Surrogate-model predictions

| crystal | case | theory | defect-pair binding energy for F_O(+1) + Re_Hf(-3) → F_O–Re_Hf(-2) [eV] |
|---|---|---|---|
| polar orthorhombic HfO2 | F on O's site next to Re on Hf's site | ML-HSE06 | 0.83 |